formula; space group; functional; ε″ (interband, 3 eV)
CuCo4Sm; P-6m2, no. 187; ML-r2SCAN; 13.5
Mo6SmSe8; R-3, no. 148; ML-r2SCAN; 14.3
SnMg8Pd2; C2/m, no. 12; ML-r2SCAN; 7.68
CrGd2Cl; P63/m, no. 176; ML-r2SCAN; 9.6